# Estimates from a network trained on simulations (not first-principles results)

When amorphous Zr35Hf35Y30 oxynitride with 29% N is calculated with ML-r²SCAN+rVV10 (remark: a learned potential made the glass), the Young's modulus E is 137 GPa.
When H_i in CsMgAlS3 in #20 (in the growth that favours it most) is calculated with ML-r²SCAN with HSE06 band edges (remark: further charges may be stable), the midgap formation energy is 1.76 eV.
We ran ML-r²SCAN on GdSrPtB6 in #51 and found that its ΔHf is -0.58 eV per atom.
We ran an ML model of a learned potential on amorphous Ge75Y14Al11 oxynitride with 19% N and found that its density (d) is 3.97 g cm⁻³.